Surrogate-model predictions

At the ML-estimated r2SCAN+rVV10 level, P42/nmc Zn3P2(001) on P21/c NdS2(100) shows a work of separation of 0.88 J/m². According to ML-estimated r2SCAN+rVV10, trigonal MgBe$_2$N$_2$(0001) with a cubic Nb$_3$Sn(110) overlayer (remark: this method failed a lab check: work of separation) has a work of separation of 1.87 J/m². According to ML-estimated r2SCAN+rVV10, orthorhombic Sb$_2$Se$_3$(100) with a L12 PaIr$_3$(110) overlayer (remark: this method failed a lab check: work of separation) has a work of separation of 2.38 J/m². According to ML-estimated r2SCAN+rVV10, hexagonal Ru$_7$B$_3$(11-20) with a B2 YbIn(110) overlayer has a work of separation of 3.48 J/m². At the ML-estimated r2SCAN+rVV10 level, SiC(111)A (F-43m) with a trigonal TiSe$_2$(0001) overlayer (remark: this method failed a lab check: work of separation) shows a work of separation of 1.34 J/m². At the ML-estimated r2SCAN+rVV10 level, C2/m TaSb2(20-1) on I4/mcm Hf2Ge(211) shows a work of separation of 2.21 J/m². At the ML-estimated r2SCAN+rVV10 level, MgCu2-type ZrW$_2$(100) with an orthorhombic ZrSi(010) overlayer shows a work of separation of 4.45 J/m². According to ML-estimated r2SCAN+rVV10, Pnma NdRhO3(100) on P-43m Cu3VS4(110) has a work of separation of 1.37 J/m². At the ML-estimated r2SCAN+rVV10 level, V(110) on WSi2(001) (molybdenum disilicide structure) (remark: this method has passed no lab check, and failed one on pairs that react) shows a work of separation of 4.81 J/m². According to ML-estimated r2SCAN+rVV10, hexagonal C(0001) with a hexagonal AlB$_2$(10-11) overlayer has a work of separation of 0.38 J/m². According to ML-estimated r2SCAN+rVV10, wurtzite-stannite Cu$_2$CdSiSe$_4$(010) with an orthorhombic Ir$_2$Si(001) overlayer (remark: this method failed a lab check: work of separation) has a work of separation of 1.21 J/m². According to ML-estimated r2SCAN+rVV10, the IrO$_2$(101) (rutile structure)/Pt$_3$Sn(111) interface (remark: this method has passed no lab check, and failed one on pairs that react) has a work of separation of 2.2 J/m². According to ML-estimated r2SCAN+rVV10, cubic AlAs(111)A with a cubic ZrRu(111) overlayer (remark: this method failed a lab check: work of separation) has a work of separation of 3.5 J/m². According to ML-estimated r2SCAN+rVV10, tetragonal Hf$_2$Si(101) with a trigonal TiTe$_2$(0001) overlayer has a work of separation of 1.41 J/m². At the ML-estimated r2SCAN+rVV10 level, Fm-3m HfN(100) on Cmcm NiB(111) shows a work of separation of 2.8 J/m². At the ML-estimated r2SCAN+rVV10 level, rhombohedral Ni$_3$Se$_2$(11-20) with a face-centered cubic Au(100) overlayer shows a work of separation of 2.64 J/m². At the ML-estimated r2SCAN+rVV10 level, Pd(001) on PdSi(111) (MnP structure) (remark: this method has passed no lab check, and failed one on pairs that react) shows a work of separation of 4.05 J/m². At the ML-estimated r2SCAN+rVV10 level, hexagonal YCu$_5$(0001) with an orthorhombic ZrPtGe(001) overlayer shows a work of separation of 3.33 J/m². According to ML-estimated r2SCAN+rVV10, cubic ZrO$_2$(110) with an orthorhombic Ge$_2$ON$_2$(110) overlayer has a work of separation of 2.3 J/m². At the ML-estimated r2SCAN+rVV10 level, Pm-3m CoGa(110) on I4/mmm Th2N2Te(101) (remark: this method failed a lab check: work of separation) shows a work of separation of 1.2 J/m². According to ML-estimated r2SCAN+rVV10, orthorhombic V$_2$MoO$_8$(010) with a trigonal BaMg$_2$Bi$_2$(0001) overlayer has a work of separation of 1.66 J/m². According to ML-estimated r2SCAN+rVV10, F-43m ScNiBi(110) on P4/nmm BaHI(001) has a work of separation of 0.35 J/m². According to ML-estimated r2SCAN+rVV10, Fd-3m NdPt2(110) on P42/mnm Ti2N(111) has a work of separation of 3.72 J/m². According to ML-estimated r2SCAN+rVV10, I4/mcm CuAl2(101) on I4/mmm In(101) has a work of separation of 1.42 J/m². At the ML-estimated r2SCAN+rVV10 level, R-3m LiPb(10-11) on R-3 CrI3(0001) (remark: this method failed a lab check: work of separation) shows a work of separation of 0.69 J/m². According to ML-estimated r2SCAN+rVV10, cubic SrHg(111) with a face-centered cubic Al(111) overlayer has a work of separation of 1.45 J/m². According to ML-estimated r2SCAN+rVV10, Pm-3m HfRu(111) on P-3c1 Mg4Ta2O9(0001) (remark: this method failed a lab check: work of separation) has a work of separation of 1.55 J/m². According to ML-estimated r2SCAN+rVV10, the AlN(11−20) (wurtzite structure)/Ag(111) interface (remark: this method failed its lab check) has a work of separation of 1.15 J/m². At the ML-estimated r2SCAN+rVV10 level, cubic LaRu$_2$(110) with a cubic Sc$_3$InN(110) overlayer shows a work of separation of 3.16 J/m². According to ML-estimated r2SCAN+rVV10, Fm-3m HoAs(100) on Pm-3m LuPd(111) has a work of separation of 1.81 J/m². At the ML-estimated r2SCAN+rVV10 level, hexagonal Zr(0001) with a trigonal Sb$_2$Te(0001) overlayer shows a work of separation of 1.94 J/m². According to ML-estimated r2SCAN+rVV10, cubic GeTe(100) with a hexagonal AlN(10-10) overlayer has a work of separation of 1.14 J/m².